| compound | symmetry | theory | estimated bandgap energy [eV] |
|---|---|---|---|
| trigonal BaHf(PO4)2 | P-3m1 | ML-HSE06 | 6.14 |
| orthorhombic Hg2TiS4 | Cmmm | ML-GW (G0W0 from HSE06) | 1.46 |
| rhombohedral TlSr4InTa2O12 | R-3 | ML-HSE06 | 4.46 |
| monoclinic TlHg3F7 | C2/m | ML-HSE06 | 2.98 |